# Values estimated by a neural network for possibly hypothetical materials

* crystalline AgV/a-HfO₂ gate stack, with 2 interfacial O atoms per nm²: ML-r2SCAN (remark: a learned potential made the glass) unrelaxed interfacial separation energy per unit area 2.56 J m⁻²
* amorphous As43Te41S16: ML-r2SCAN (remark: a learned potential made the glass) DC dielectric constant 20.4
* HgRb(010) surface in No. 2: ML-r2SCAN vacuum work function 1.94 eV
* C₁₀H₆Br₄Cl₂CoN₂ in No. 117: ML-r2SCAN+rVV10 formation energy -0.08 eV/atom
* a-(SiO₂)₀.₇₃₇(B₂O₃)₀.₁₀₆(CaO)₀.₁₄₅(Li₂O)₀.₀₁₁: ML-r2SCAN+rVV10 (remark: a learned potential made the glass) Young's modulus (Y) 57 GPa
* elemental rhodium in No. 225, isolated Sc impurity: ML-r2SCAN enthalpy of solution from the pure element -2.36 eV
* Ga₇YN₈(001) surface in No. 8: an ML model of the study of adsorption in HSE06+D4 (starting from r2SCAN's structures) ΔE_ads(CO) at the HSE06-D4 level -1.26 eV
* orthorhombic MgGeN₂(100) covered by L10 NbIr(101): ML-r2SCAN+rVV10 (remark: this method failed a lab check) work of separation W_sep 3.09 J m⁻²
* P63/mmc C(0001) on Fm-3m SrTe(100): ML-r2SCAN+rVV10 (remark: this method failed a lab check) work of separation W_sep 0.29 J m⁻²
* Sc2HfTiP4 in P2/m: ML-r2SCAN ħω_p 4.52 eV
* BaMgAsF in P4/nmm, Cu on Mg's site: ML-DD-RSH-CAM (remark: further charges may be stable) acceptor ionization energy (0/−1) 0.88 eV
* potassium tetraoxotechnetate(VII) in No. 88, point defect Mo_Tc, under the most favorable growth conditions for the defect: ML-r2SCAN with HSE06 band edges (remark: further charges may be stable) defect formation energy with E_F halfway between the VBM and CBM 1.60 eV
* BaPt2Cu3 in Cmcm: ML-r2SCAN ħω_p 3.29 eV
* AsPOSe2 in C2/m: ML-HSE06+D3 formation energy -0.54 eV/atom
* Ca₂CuB₂O₆ in No. 14, 300 K: ML-r2SCAN lattice thermal conductivity κ_l in the absence of isotopic disorder 3.16 W m⁻¹ K⁻¹
* PtV₂H₆ in No. 11: ML-r2SCAN modulus of elasticity in shear 42.7 GPa
* elemental tin in No. 217, isolated Zn impurity: ML-r2SCAN enthalpy of solution from the pure element 0.45 eV
* C₁₄H₈Se₂ in No. 14: ML-r2SCAN+rVV10 modulus of elasticity in shear 5.4 GPa
* amorphous Ti49Nb27Mn18Fe6 oxide: ML-r2SCAN+rVV10 (remark: a learned potential made the glass) Young's modulus (Y) 89 GPa
* F-43m YNiBi(110) on I-43d Bi4Si3O12(110): ML-r2SCAN+rVV10 with HSE06 band edges VBO (YNiBi − Bi₄Si₃O₁₂) 3.26 eV
* Sr₄TeO₃ in No. 123: ML-r2SCAN+rVV10 modulus of elasticity in shear 35.1 GPa
* trigonal CaZn₂P₂(0001) covered by tetragonal CuInSe₂(110): ML-r2SCAN+rVV10 (remark: this method failed a lab check) work of separation W_sep 0.79 J m⁻²
* Zn₄RhNi₃Ca₂ in No. 115: ML-r2SCAN incompressibility 94 GPa
* Ni₂YMgSi₄ in No. 38: ML-r2SCAN modulus of elasticity in shear 62 GPa